single-layer Bi₂Te₃ on a NiAl(110) electrode by ML-r2SCAN+rVV10 with HSE06 band edges (remark: this method failed a lab check) => n-type Schottky barrier height -0.7 eV
single-layer Bi₂Te₃ on a Bi(0001) electrode by ML-r2SCAN+rVV10 with HSE06 band edges (remark: this method failed a lab check) => n-type Schottky barrier height -0.7 eV
single-layer WSe₂ on a NiSi₂(111) electrode by ML-r2SCAN+rVV10 with HSE06 band edges (remark: this method failed a lab check) => n-type Schottky barrier height 0.9 eV
single-layer GaTe on a Rh(100) electrode by ML-r2SCAN+rVV10 with HSE06 band edges (remark: this method failed a lab check) => n-type Schottky barrier height 0.9 eV
single-layer BiOCl on an Au(110) electrode by ML-r2SCAN+rVV10 with HSE06 band edges (remark: this method failed a lab check) => n-type Schottky barrier height -0.1 eV
monolayer h-BN on Sn(100) by ML-r2SCAN+rVV10 with HSE06 band edges (remark: this method failed a lab check) => n-type Schottky barrier height 2.8 eV
single-layer MoSe₂ on a Pd(110) electrode by ML-r2SCAN+rVV10 with HSE06 band edges (remark: this method failed a lab check) => n-type Schottky barrier height 1.0 eV
single-layer Bi₂Te₃ on a Ru(112̄0) electrode by ML-r2SCAN+rVV10 with HSE06 band edges (remark: this method failed a lab check) => n-type Schottky barrier height -0.5 eV
single-layer Bi₂Se₃ on a Pt₃Sn(111) electrode by ML-r2SCAN+rVV10 with HSE06 band edges (remark: this method failed a lab check) => n-type Schottky barrier height -0.5 eV
single-layer GeS on a NiTe₂ electrode by ML-r2SCAN+rVV10 with HSE06 band edges (remark: this method failed a lab check) => n-type Schottky barrier height 1.4 eV
single-layer MoTe₂ on a Ni(111) electrode by ML-r2SCAN+rVV10 with HSE06 band edges (remark: this method failed a lab check) => n-type Schottky barrier height 0.7 eV
single-layer HfSe₂ on an Ir(100) electrode by ML-r2SCAN+rVV10 with HSE06 band edges (remark: this method failed a lab check) => n-type Schottky barrier height 0.5 eV
single-layer Sb₂Te₃ on a TiSe₂ electrode by ML-r2SCAN+rVV10 with HSE06 band edges (remark: this method failed a lab check) => n-type Schottky barrier height 0.5 eV
single-layer BiOBr on a Fe(100) electrode by ML-r2SCAN+rVV10 with HSE06 band edges (remark: this method failed a lab check) => n-type Schottky barrier height -0.7 eV
single-layer SnSe₂ on a W(110) electrode by ML-r2SCAN+rVV10 with HSE06 band edges (remark: this method failed a lab check) => n-type Schottky barrier height 0.5 eV
single-layer BiOBr on an Al(100) electrode by ML-r2SCAN+rVV10 with HSE06 band edges (remark: this method failed a lab check) => n-type Schottky barrier height -0.3 eV
single-layer PtS₂ on a Rh(100) electrode by ML-r2SCAN+rVV10 with HSE06 band edges (remark: this method failed a lab check) => n-type Schottky barrier height 1.3 eV
single-layer WS₂ on a TaC(100) electrode by ML-r2SCAN+rVV10 with HSE06 band edges (remark: this method failed a lab check) => n-type Schottky barrier height 0.2 eV
single-layer MoS₂ on a Sb(011̄2) electrode by ML-r2SCAN+rVV10 with HSE06 band edges (remark: this method failed a lab check) => n-type Schottky barrier height 0.3 eV
monolayer ZrS2 on WSi2(110) by ML-r2SCAN+rVV10 with HSE06 band edges (remark: this method failed a lab check) => n-type Schottky barrier height 0.4 eV
monolayer Bi2Te3 on PtTe by ML-r2SCAN+rVV10 with HSE06 band edges (remark: this method failed a lab check) => n-type Schottky barrier height -0.3 eV
single-layer SnS₂ on a Pb(111) electrode by ML-r2SCAN+rVV10 with HSE06 band edges (remark: this method failed a lab check) => n-type Schottky barrier height 0.2 eV
single-layer WSi₂N₄ on an Au(111) electrode by ML-r2SCAN+rVV10 with HSE06 band edges (remark: this method failed a lab check) => n-type Schottky barrier height 1.6 eV
single-layer PtS₂ on a PtTe electrode by ML-r2SCAN+rVV10 with HSE06 band edges (remark: this method failed a lab check) => n-type Schottky barrier height 0.8 eV
single-layer MoSSe (Se side down) on a Cu₃Au(111) electrode by ML-r2SCAN+rVV10 with HSE06 band edges (remark: this method failed a lab check) => n-type Schottky barrier height 0.8 eV
monolayer PdS2 on CoSi2(110) by ML-r2SCAN+rVV10 with HSE06 band edges (remark: this method failed a lab check) => n-type Schottky barrier height 0.8 eV
single-layer InSe on an Ir(111) electrode by ML-r2SCAN+rVV10 with HSE06 band edges (remark: this method failed a lab check) => n-type Schottky barrier height 0.6 eV
monolayer GeSe on Ni(100) by ML-r2SCAN+rVV10 with HSE06 band edges (remark: this method failed a lab check) => n-type Schottky barrier height 0.8 eV
single-layer MoTe₂ on a Fe(100) electrode by ML-r2SCAN+rVV10 with HSE06 band edges (remark: this method failed a lab check) => n-type Schottky barrier height 0.5 eV
single-layer MoSSe (Se side down) on an Al(110) electrode by ML-r2SCAN+rVV10 with HSE06 band edges (remark: this method failed a lab check) => n-type Schottky barrier height 0.6 eV
single-layer SnO on a HfTe₂ electrode by ML-r2SCAN+rVV10 with HSE06 band edges (remark: this method failed a lab check) => n-type Schottky barrier height 2.6 eV
single-layer α-In₂Se₃ (tetrahedral In down) on a Ca₂N electrode by ML-r2SCAN+rVV10 with HSE06 band edges (remark: this method failed a lab check) => n-type Schottky barrier height 0.3 eV